Estimates, from a fitted model

# ML-estimated Debye temperature [K]; ML-estimated total thermal conductivity [W/m·K]; ML-estimated polycrystalline Young's modulus [GPa]
Ir₀.₉Sb₀.₈₄Se₀.₄S₀.₆ | 313 7.3 200
Co₂MgAs₂ | 317 16 140
Rh₀.₂Os₀.₈ | 457 80 584
YAsPd₀.₄₄Au₀.₅₆ | 255 1.5 110
Ti5Sn2Si | 385 5.9 170
LaTeP | 253 1.6 80
GaVTiTaTe (space group Im3̄m) | 295 3.2 160
Mn₂Ge | 360 7.0 140